Approximate values from a learned model for known or invented materials (not calculations)

[ML-HSE06 + spin-orbit coupling] ZnSe0.3125Te0.6875/Si0.5Ge0.5 heterojunction, (001) orientation, at the in-plane lattice constant of GaAs (remark: this method failed a lab check): CBO (Si0.5Ge0.5 relative to ZnSe0.3125Te0.6875) = -0.57 eV